# Neural-network predictions for materials that may not exist

With ML-r2SCAN+D3, we obtain for Se73Sb15Si12 glass (remark: a learned potential made the glass) an estimated bandgap energy with band tails omitted of 1.49 eV. With ML-r²SCAN, we obtain for Ru4In3Sn (Pmm2) a formation energy of 0.04 eV/atom.